README: all listed values are machine-learned estimates of what the stated method would give and should not be cited as calculations or measurements. Some random noise has been added.

If you need the relaxed work of separation (cost per unit area of detaching the film, with the impurity on the more favourable face) for Sb(0001) bonded to C40-type TaSi2(10-11) with N at a dose of 1.3e15 cm^-2 in between (remark: not checked against measurements), ML-predicted r2SCAN gives 0.4 J/m².
Within the ML-predicted r2SCAN approximation, the work of separation (relaxed, with the impurity staying on whichever surface gives the lower energy) for the Pt(001)/Si2N2O(110) (sinoite structure) junction incorporating F at 0.62 monolayer coverage (remark: not checked against measurements) takes the value about 0.4 J/m2.
Turning to Ru(0001) in contact with MgO(110) (rock salt structure) across an interface containing 2/3 ML of N (remark: not checked against measurements), the ML-predicted r2SCAN impurity-modified work of separation amounts to 1.0 J/m2.
Going by ML-predicted r2SCAN+rVV10, the relaxed work of adhesion for the Au(111)/B-ended W2B(001) (CuAl2 structure) stack with C at a dose of 7.6e14 cm^-2 between the layers (remark: this method has passed no lab check, and failed one on pairs that react) should be 1.3 J/m2.
With the ML-predicted r2SCAN functional, the relaxed work of separation (cost per unit area of detaching the film, with the impurity on the more favourable face) for TiN(001) on pseudobrookite-type Ta3N5(110) with O at 12.5 atoms per nm² trapped beneath the film (remark: not checked against measurements) works out to about 0.56 J/m2.
With the ML-predicted r2SCAN functional, the work of adhesion (energy per area to part the interface into relaxed surfaces, leaving the impurity where the energy is lower) for the Cu(111)/paratellurite-type TeO2(101) stack with 3.5 atoms/nm² of F between the layers (remark: not checked against measurements) works out to about 0.3 J/m2.
The ML-predicted r2SCAN+rVV10 data give the work of adhesion (energy per area to part the interface into relaxed surfaces, leaving the impurity where the energy is lower) for polar orthorhombic hafnia-type ZrO2(100) covered first with an amount of N equivalent to 1.08 ML and then with Al(001) (remark: this method failed a lab check: a work of adhesion's change between two substrates) as 2.0 J/m².
The relaxed work of adhesion that ML-predicted r2SCAN+rVV10 assigns to Al3Sc(111) on anti-CdI2-type Ta2C(0001) with 1.1e15 atoms/cm² of N between them (remark: this method has passed no lab check, and failed one on pairs that react) is 2.83 J/m².
We consider the Cu(111)/ZrO2-ended cubic perovskite-type BaZrO3(001) interface with 11.4 atoms of S per square nanometre (remark: this method failed a lab check: a work of adhesion's change between two substrates), for which the ML-predicted r2SCAN+rVV10 relaxed adhesion energy (work per area to split the interface, minimized over which surface keeps the impurity) is 0.52 J/m2.
Property: work of separation; system: a film of Rh(111) on X1 oxyorthosilicate-type La2SiO5(100) with C impurities at 8.6e14 cm⁻² at the interface (remark: not checked against measurements); ML-predicted r2SCAN value: 0.8 J/m2.
